Crystal	Space group	System	Theory	Formation energy E_f [eV]
trigonal IrMnBaO6	P312	neutral vacant oxygen site (VO), O-rich conditions	ML-r2SCAN+U	2.41
tetragonal Pt3NiSc2Si4	P-4m2	neutral vacant scandium site (VSc), Sc-rich conditions	ML-r²SCAN	3.80
tetragonal MnLaF6	P4/nmm	neutral vacant manganese site (VMn), Mn-rich conditions	ML-r2SCAN+U	8.95
orthorhombic MgGeO3	Pnma	neutral vacant oxygen site (VO), O-rich conditions	ML-r²SCAN	5.17
trigonal SrSi8	P-3m1	neutral vacant silicon site (VSi), Si-rich conditions	ML-r²SCAN	2.33
Co2Nb9S6	P-62m	neutral S vacancy, S-rich	ML-r²SCAN	3.51
orthorhombic AgCu5Pd6	C222	neutral vacant silver site (VAg), Ag-rich conditions	ML-r²SCAN	1.22
trigonal CuLaS2	P3m1	neutral vacant lanthanum site (VLa), La-rich conditions	ML-r2SCAN+rVV10	7.79
tetragonal Ir2NaAs2	I4/mmm	neutral vacant arsenic site (VAs), As-rich conditions	ML-r²SCAN	1.90
rhombohedral RhCu6La7S21	R-3	neutral vacant copper site (VCu), Cu-rich conditions	ML-r²SCAN	1.16
rhombohedral Zr16MnTc2	R3m	neutral vacant zirconium site (VZr), Zr-rich conditions	ML-r²SCAN	1.88
orthorhombic SrSiN2	Cmce	neutral vacant strontium site (VSr), Sr-rich conditions	ML-r²SCAN	6.15
monoclinic BeMgSe2	Cm	neutral vacant selenium site (VSe), Se-rich conditions	ML-r²SCAN	4.36
monoclinic SnCuYBaSe3S	C2	neutral vacant barium site (VBa), Ba-rich conditions	ML-r²SCAN	5.68
Sr3YSbTe3As2Se3	P-1	neutral Te vacancy, Te-rich	ML-r2SCAN+rVV10	1.34
orthorhombic ZnCu4Ni	Pmma	neutral vacant copper site (VCu), Cu-rich conditions	ML-r²SCAN	0.98